Crystal, Symmetry, System, Theory, Remark, Result
Bi (bismuth), #166, isolated Ta impurity, ML-r²SCAN+rVV10, -, dissolution energy from the elemental solute 3.18 eV
TlYO2, #46, -, ML-HSE06, -, predicted E_gap 2.36 eV
amorphous Te78Al13Si6Sb3, -, -, ML-r²SCAN with HSE06's shift, a learned potential made the glass; this method failed a lab check, predicted Tauc gap energy ET 0.76 eV
Al0.8125Ga0.1875As0.9375Sb0.0625/Zn0.625Cd0.375S0.8125Se0.1875 heterojunction on a (110) GaAs substrate, -, -, ML-HSE06 with spin–orbit coupling, this method failed a lab check, conduction band offset of Zn0.625Cd0.375S0.8125Se0.1875 with respect to Al0.8125Ga0.1875As0.9375Sb0.0625 -0.51 eV